ML-r²SCAN+rVV10 predicts that NaYErAgSe4 (C2/c) has a bulk modulus B of 52 GPa.
ML-r²SCAN+U predicts that Ra3CoTa2O9 (P-3m1) has a bulk modulus B of 147 GPa.